Surrogate-model predictions

F-43m AlSb(110) on I-43d Sc4C3(110) was studied in estimated r²SCAN+rVV10, where its ideal work of separation (W_sep) equals 1.72 J/m².